ML estimates for real and hypothetical materials (not calculations).

| crystal | method | electron barrier [eV] |
|---|---|---|
| W(110) on SiC(110) (zinc blende structure) | ML-r2SCAN+rVV10 with HSE06 band edges | 0.52 |